Q: What does ML-r²SCAN+rVV10 with HSE06 band edges give for interstitial H in VO(PO4) (P4/n) (in the growth that favours it most) (remark: further charges may be stable)?
A: The energy of defect formation with the Fermi level at the gap centre is -0.24 eV.

Task: estimate the ML-r2SCAN meta-GGA result for Cu3Pd2Ga (P4/mmm, tetragonal).
Answer: B_0 165 GPa

Q: What does ML-r2SCAN meta-GGA give for the (001) Ba2CaTeO6 surface (C2/m, monoclinic) (from the bulk band edges)?
A: The ionization energy is 3.49 eV.

Task: estimate the ML-r²SCAN+rVV10 result for the (001) CsRbSiTe3 surface (P-1, triclinic).
Answer: specific surface energy 0.20 J m-2

Task: estimate the ML-r2SCAN meta-GGA result for non-crystalline SiN:H (40 at.% Si, 11 at.% N and 49 at.% H, 2.170 g/cc) (remark: a learned potential made the glass).
Answer: zero-frequency dielectric constant 9.2

Task: estimate the ML-RPBE result for the (20-1) Hf3MgPd6N3O24 surface (Cm, monoclinic).
Answer: E_ads(H) from RPBE -1.72 eV

Q: What does ML-r2SCAN meta-GGA give for the (10-11) Lu2GeO5 surface (R3, rhombohedral)?
A: The specific surface energy is 1.22 J m-2.

Task: estimate the ML-r2SCAN meta-GGA result for a single silicon impurity atom in body-centered tetragonal In.
Answer: solution energy relative to the elemental solute 1.24 eV

Task: estimate the ML-r²SCAN+rVV10 result for non-crystalline Zr23.6Ga11.6O64.7 (remark: a learned potential made the glass).
Answer: energy of formation from the elements -3.18 eV/atom

Task: estimate the ML-r²SCAN with HSE06 band edges result for Eu substituting for Zn in Ca2CuZn2P3 (P63/mmc, hexagonal) (remark: further charges may be stable).
Answer: (+1/0) donor level above the valence band 0.16 eV

Task: estimate the ML-r2SCAN meta-GGA result for a-Si–Bi–Al–La–O–N (27.4 at.% Si, 5.5 at.% Bi, 2.2 at.% Al, 1.5 at.% La, 53.3 at.% O and 10.2 at.% N) (remark: a learned potential made the glass).
Answer: zero-frequency dielectric constant 7.43

Task: estimate the ML-r2SCAN meta-GGA result for a neutral O vacancy in K2ZnGe2O6 (C2221) (O-rich).
Answer: E_f 3.31 eV